Machine-learning estimates, not calculations

P63/mmc V2AlC(0001) on Fm-3m SnF3(100)
functional: ML-estimated r²SCAN+rVV10
remark: this method failed a lab check: work of separation
work of separation: 1.69 J/m²

film of Ta3B2(100) (P4/mbm) on SrMg2N2(10-11) (P-3m1)
functional: ML-estimated r²SCAN+rVV10
remark: this method failed a lab check: work of separation
work of separation: 2.19 J/m²

film of WC(10-11) (P-6m2) on Bi2Te3(0001) (R-3m)
functional: ML-estimated r²SCAN+rVV10
remark: this method failed a lab check: work of separation
work of separation: 1.58 J/m²

film of CuAu(101) on ZrC(001)
functional: ML-estimated r²SCAN+rVV10
remark: this method has passed no lab check, and failed one on pairs that react
work of separation: 2.13 J/m²

P63/mmc Hf(0001) on C2/c CaGa4O7(100)
functional: ML-estimated r²SCAN+rVV10
remark: this method failed a lab check: work of separation
work of separation: 3.37 J/m²

film of YGe3(001) (Cmcm) on PdHg(101) (P4/mmm)
functional: ML-estimated r²SCAN+rVV10
work of separation: 1.9 J/m²

film of AuSn(10-11) (P63/mmc) on V(100) (Im-3m)
functional: ML-estimated r²SCAN+rVV10
work of separation: 3.19 J/m²

film of HfGe2(010) (Cmcm) on Ca3GeO(121) (Imma)
functional: ML-estimated r²SCAN+rVV10
remark: this method failed a lab check: work of separation
work of separation: 1.42 J/m²

film of Zr5Te6(10-11) (P-3m1) on TlI(010) (Cmcm)
functional: ML-estimated r²SCAN+rVV10
remark: this method failed a lab check: work of separation
work of separation: 0.26 J/m²

Fm-3m Ni(100) on I4/mmm Rb2CaH4(001)
functional: ML-estimated r²SCAN+rVV10
remark: this method failed a lab check: work of separation
work of separation: 0.91 J/m²

film of Ni3N(0001) (P6322) on BaTiO3(010) (Amm2)
functional: ML-estimated r²SCAN+rVV10
remark: this method failed a lab check: work of separation
work of separation: 1.43 J/m²

film of YSi(010) (Cmcm) on Nb4O5(201) (P42/nmc)
functional: ML-estimated r²SCAN+rVV10
work of separation: 1.73 J/m²